Surrogate-model predictions

ZrPtGe(001) (Pnma)/ThP(100) (Fm-3m) was studied in ML-predicted r2SCAN+rVV10, where its interfacial work of separation equals 2.39 J m⁻².